Surrogate-model predictions

| formula | space group | system | theory | remark | result |
|---|---|---|---|---|---|
| SiC | F-43m | migration of interstitial oxygen, 3C, charge -2 | surrogate r2SCAN | - | energy barrier for diffusion (excluding formation) 2.99 eV |
| HfO2 | Pca21 | Al_Hf-Be_Hf pair | estimated HSE06 | - | binding energy (positive if they attract) (Al_Hf(0) + Be_Hf(+1) → Al_Hf–Be_Hf(+1)) 1.37 eV |
| zinc-blende CdTe | - | He interstitial, q = 0 | ML-estimated HSE06 | - | kinetic barrier to long-range diffusion 0.54 eV |
| bixbyite In2O3 | - | Ga in place of one O atom next to Se in place of one O atom | estimated HSE06 | - | binding energy (positive if they attract) (Ga_O(+1) + Se_O(0) → Ga_O–Se_O(+1)) 1.02 eV |
| wurtzite AlN | P63mc | Mo on Al's site next to interstitial Cr | ML-HSE06 | - | binding energy with the Fermi level at mid-gap 0.57 eV |
| 2H-WSe2 | P63/mmc | nearest-neighbor pair of tantalum on the tungsten site and a silicon atom occupying a tungsten site | ML-predicted HSE06 | - | neutral binding energy 0.1 eV |
| monoclinic Ga2O3 | - | Li_i-O_i pair | ML-predicted HSE06 | - | binding energy of the pair in charge state +2 -0.18 eV |
| rock-salt MgO | - | N_O-Se_O complex | surrogate HSE06 | shallow levels aren't counted | position of the 0/-1 level above the VBM 2.78 eV |
| bulk 2H-MoS2 | - | nearest-neighbour pair of an extra Ni atom between lattice sites and Ga on the Mo sublattice | ML-estimated HSE06 | - | binding energy, neutral complex from neutral partners 1.54 eV |
| orthorhombic Si2N2O | - | La_Si-V_N pair | estimated HSE06 | shallow levels aren't counted | ε(+2/0) − E_V 1.32 eV |
| cubic Y2O3 | Ia-3 | extra O atom between lattice sites in the first coordination shell of one K atom in place of a host Y atom | estimated HSE06 | - | energy gain upon K_Y(0) + O_i(+1) → K_Y–O_i(+1) 1.34 eV |
| c-BN | - | nearest-neighbour configuration of C on the N sublattice and Sr occupying one B site | ML-estimated HSE06 | shallow levels aren't counted | transition level above valence band (0/-1) 2.28 eV |
| crystalline InGaZnO4, with Ga and Zn ordered in rows | - | Ca_Zn-Re_Zn pair | surrogate HSE06 | - | binding energy with the Fermi level at mid-gap 0.1 eV |
| wurtzite GaN | - | 1NN complex of the N vacancy with the Ga_N substitutional defect | ML-HSE06 | shallow levels aren't counted | location of ε(+5/+3) above the valence band edge 0.22 eV |
| GaSb | - | Si_int in the 0 charge state, zinc-blende | ML-r2SCAN | - | kinetic barrier to long-range diffusion 0.57 eV |
| argutite (GeO2) | - | Hf on Ge's site next to Sr on Ge's site | surrogate HSE06 | - | binding energy (positive if they attract) (Hf_Ge(0) + Sr_Ge(-1) → Hf_Ge–Sr_Ge(-1)) 0.27 eV |
| beta-Si3N4 | P63/m | complex of substitutional beryllium on the silicon sublattice and an O_i interstitial | ML-estimated HSE06 | shallow levels aren't counted | ε(+1/0) − E_V 0.21 eV |
| diamond | - | Fe interstitial with charge +2 | ML-r2SCAN | - | migration barrier 2.76 eV |
| rutile SnO2 | - | extra N atom between lattice sites next to the Li interstitial | surrogate HSE06 | - | binding energy at E_F = the conduction band's bottom 1.17 eV |
| α-Al2O3 | - | extra Na atom between lattice sites with a single Sn atom replacing Al as its nearest neighbour | ML-HSE06 | shallow levels aren't counted | E_C − ε(+2/0) 2.89 eV |
| bulk 2H-WS2 | - | Ta on interstitial sites with charge +2 | ML-predicted HSE06 | - | hopping barrier for long-range diffusion 1.43 eV |
| anatase TiO2 | - | Na_Ti-Na_Ti complex | estimated HSE06 | - | binding energy of the complex formed via Na_Ti(-3) + Na_Ti(-3) → Na_Ti–Na_Ti(-6) -0.85 eV |
| rhombohedral LaAlO3 | R-3c | Hf substituting for Al paired with Sn at an Al site | estimated HSE06 | - | Fermi-level-dependent binding energy at mid-gap -0.09 eV |
| monoclinic ZrO2 | P21/c | extra Cr atom between lattice sites and a single P atom replacing Zr on neighbouring sites | estimated HSE06 | - | pair binding energy at total charge +2 0.78 eV |